formula & space group & method & remark & estimated band gap [eV] \\
\hline
AgFr2PSe2 & I-4m2 & ML-G0W0 with spin-orbit coupling & - & 2.12 \\
cesium sodium aluminum oxide CsNa2AlO3 & Ama2 & ML-GW (G₀W₀@r²SCAN) & - & 6.01 \\
Ti7Te7As8Se16 & P21/m & ML-DFT-HSE06 & - & 0.45 \\
Cs2NaTiOF5 & I4mm & ML-DFT-HSE06 & - & 6.07 \\
ordered KZnAs0.5P0.5 & P-6m2 & ML-DFT-HSE06 & - & 1.36 \\
AlIn2SnAu6 & Fmmm & ML-DFT-HSE06 & - & 0.00 \\
YHClBr & R3m & ML-DFT-HSE06 & - & 5.03 \\
RbBH4 (rubidium borohydride) & F-43m & ML-DFT-HSE06 & - & 7.41 \\
radium lead oxide Ra4PbO5 & C2/m & ML-DFT-HSE06 & - & 2.97 \\
B5WO9 & P-1 & ML-DFT-HSE06 & - & 3.39 \\
Ra8Nb4In3BO24 & P-42m & ML-DFT-HSE06 & - & 4.52 \\
Sm4Ga3CoO12 & I41 & ML-GW (G₀W₀@r²SCAN) & 4f levels left out & 2.75 \\
barium samarium zinc oxide BaSm2ZnO5 & P63mc & ML-DFT-HSE06 & 4f levels left out & 4.72 \\
intermetallic Sr2Ag6Ga3 & R-3c & ML-DFT-HSE06 & - & 0.00 \\
Y5O4(SeO3)2Cl3 & C2/m & ML-DFT-HSE06 & - & 5.46 \\
potassium neptunium tin sulfide K2NpSnS4 & P2/m & ML-DFT-HSE06 & - & 1.12 \\